Task: estimate the ML-r2SCAN meta-GGA result for MgMn2Pd5 (P-31m).
Answer: Debye temperature 323 K

Task: estimate the ML-r2SCAN meta-GGA result for Sr2N2S6 (P21/c).
Answer: Debye temperature 274 K

Task: estimate the ML-r2SCAN meta-GGA result for tetragonal HfMnRh₄Zn₂ (P4/mmm).
Answer: Debye temperature 364 K

Task: estimate the ML-r2SCAN meta-GGA result for orthorhombic CaY₂Mg₃ (C222₁).
Answer: Debye temperature 298 K

Q: What does ML-r2SCAN meta-GGA give for orthorhombic P₂H₅Ir₆Pd₆ (Pmm2)?
A: The Debye temperature is 324 K.

Task: estimate the ML-r2SCAN meta-GGA result for AgScSe2 (R3m).
Answer: Debye temperature 213 K

Task: estimate the ML-r2SCAN meta-GGA result for BaSrY6 (P-6m2).
Answer: Debye temperature 199 K

Q: What does ML-r2SCAN meta-GGA give for trigonal ZnAl₅ (P3̄m1)?
A: The Debye temperature is 437 K.

Task: estimate the ML-r2SCAN meta-GGA result for rhombohedral Co₃FeW₄ (R3).
Answer: Debye temperature 377 K

Q: What does ML-r2SCAN meta-GGA give for GdZrFe4B4 (Immm)?
A: The Debye temperature is 547 K.

Q: What does ML-r2SCAN meta-GGA give for orthorhombic Ba₃Ti₂O₇ (Imm2)?
A: The Debye temperature is 397 K.

Q: What does ML-r²SCAN+rVV10 give for triclinic C₂₈H₂₂Hf₂Cl₂O₈ (P1̄)?
A: The Debye temperature is 246 K.